{"formula": "Cmcm VB(010) on R-3m Ba2NF(10-14)", "xc": "ML-r2SCAN+rVV10", "remark": "this method failed a lab check", "work of separation [J/m²]": 2.10}
{"formula": "B1 TbTe(100) deposited on orthorhombic V₂MoO₈(010)", "xc": "ML-r2SCAN+rVV10", "remark": "this method failed a lab check", "work of separation [J/m²]": 2.99}
{"formula": "Fm-3m KBr(100) on P-4m2 InGaAs2(100) [zincblende (110)]", "xc": "ML-r2SCAN+rVV10", "remark": "this method failed a lab check", "work of separation [J/m²]": 0.23}
{"formula": "tetragonal Bi₂O₂Te(112) deposited on SiO₂(101) (I4̄2d)", "xc": "ML-r2SCAN+rVV10", "remark": "this method failed a lab check", "work of separation [J/m²]": 1.73}
{"formula": "NiAs-type RhTe(101̄0) deposited on hexagonal Ru(101̄0), lattice match 2", "xc": "ML-r2SCAN+rVV10", "remark": "this method failed a lab check", "work of separation [J/m²]": 2.90}
{"formula": "trigonal La₂O₃(011̄1) deposited on orthorhombic Pt₂Ge₃(100)", "xc": "ML-r2SCAN+rVV10", "remark": "this method failed a lab check", "work of separation [J/m²]": 1.28}
{"formula": "orthorhombic ThS₂(001) deposited on cubic Mg₂Ge(110)", "xc": "ML-r2SCAN+rVV10", "remark": "this method failed a lab check", "work of separation [J/m²]": 1.04}
{"formula": "trigonal Ge₂As₂Te₅(0001) deposited on cubic LiBr(100)", "xc": "ML-r2SCAN+rVV10", "remark": "this method failed a lab check", "work of separation [J/m²]": 0.23}
{"formula": "rhombohedral GeSb₂Te₄(0001) deposited on cubic CaS(100)", "xc": "ML-r2SCAN+rVV10", "remark": "this method failed a lab check", "work of separation [J/m²]": 0.33}
{"formula": "CsCl-type TiTc(110) deposited on rhombohedral KLaTe₂(112̄0), lattice match 2", "xc": "ML-r2SCAN+rVV10", "remark": "this method failed a lab check", "work of separation [J/m²]": 1.63}
{"formula": "cubic NaBr(110) deposited on tetragonal CdZnTe₂(100) [zincblende (110)]", "xc": "ML-r2SCAN+rVV10", "remark": "this method failed a lab check", "work of separation [J/m²]": 0.42}
{"formula": "hexagonal LaBr₃(101̄0) deposited on trigonal SnSe₂(0001)", "xc": "ML-r2SCAN+rVV10", "remark": "this method failed a lab check", "work of separation [J/m²]": 0.15}
{"formula": "hexagonal AuSn(0001) deposited on tetragonal AuI(001)", "xc": "ML-r2SCAN+rVV10", "remark": "this method failed a lab check", "work of separation [J/m²]": 0.35}
{"formula": "Pnma BaCO3(001) on P63/mmc CuAlO2(11-20)", "xc": "ML-r2SCAN+rVV10", "remark": "this method failed a lab check", "work of separation [J/m²]": 0.94}
{"formula": "monoclinic TiO(201̄) deposited on orthorhombic K₂SO₄(100)", "xc": "ML-r2SCAN+rVV10", "remark": "this method failed a lab check", "work of separation [J/m²]": 0.54}
{"formula": "tetragonal Ag₂BaGeS₄(100) deposited on orthorhombic LiB₃O₅(100)", "xc": "ML-r2SCAN+rVV10", "remark": "this method failed a lab check", "work of separation [J/m²]": 0.50}
{"formula": "t-ZrO₂(100) deposited on rhombohedral MoS₂(0001)", "xc": "ML-r2SCAN+rVV10", "remark": "this method failed a lab check", "work of separation [J/m²]": 0.50}
{"formula": "P63/mmc Ti2AlC(0001) on Pnma TlF3(010)", "xc": "ML-r2SCAN+rVV10", "remark": "this method failed a lab check", "work of separation [J/m²]": 6.20}
{"formula": "Pm-3m RuAl(100) on P4/nmm LaOBr(001)", "xc": "ML-r2SCAN+rVV10", "remark": "this method failed a lab check", "work of separation [J/m²]": 0.94}
{"formula": "I4/m Nb5Se4(100) on Fm-3m Cu(100)", "xc": "ML-r2SCAN+rVV10", "remark": "this method failed a lab check", "work of separation [J/m²]": 1.25}
{"formula": "cubic Y₂O₃(110) deposited on tetragonal ZnSnP₂(110)", "xc": "ML-r2SCAN+rVV10", "remark": "this method failed a lab check", "work of separation [J/m²]": 1.26}
{"formula": "NaCl-type LiI(100) deposited on tetragonal Ga₂Te₅(101)", "xc": "ML-r2SCAN+rVV10", "remark": "this method failed a lab check", "work of separation [J/m²]": 0.27}
{"formula": "cubic HfC(100) deposited on cubic ZnSe₂(110)", "xc": "ML-r2SCAN+rVV10", "remark": "this method failed a lab check", "work of separation [J/m²]": 1.00}
{"formula": "Im-3m Na(110) on P43212 Y2Ge2O7(001)", "xc": "ML-r2SCAN+rVV10", "remark": "this method failed a lab check", "work of separation [J/m²]": 1.16}